ML estimates for possibly hypothetical materials

Sn2Zn2As3P in C2, aluminum-on-zinc substitution (AlZn) | ML-r2SCAN+rVV10 with HSE06 band edges (remark: further charges may be stable) | donor ionization energy (+1/0): 0.00 eV
BeZnSi2N4 in I-4, gadolinium-on-zinc substitution (GdZn) | ML-hybrid DFT (HSE06) (remark: further charges may be stable; 4f levels left out) | donor ionization energy (+1/0): 0.12 eV